Estimates, from a fitted model

# ML-estimated static dielectric constant; ML-estimated volume per atom V₀ [Å³]; ML-estimated hardness [GPa]
AlNaO6Ti2 = 24.2 11.08 9.3
PbSe3Si = 21.8 26.4 1.41
double perovskite barium gadolinium tantalate (I4/m) = 37.6 15.31 6.5
Ca5Cu3O8 (R-3m) = 14.0 12.41 7.0
LiO8TbW2 = 12.7 12.27 4.85
Ca5Nb2O15Sb2 = 24.1 12.44 7.5
Fe2O4Ru = 19.4 10.43 8.7
CuCr0.98Mg0.02O2 (R-3m) = 9.1 10.91 7.8
Na2NiS2 = 10.6 19.08 1.81
PbBr0.8I1.2 = 23.7 36.9 0.388
CsBi0.2Al0.8SiO4 = 7.9 16.86 6.5
BaTi0.55Hf0.45O3 = 67 13.64 10.4
LaO6SbZr = 17.7 14.15 6.4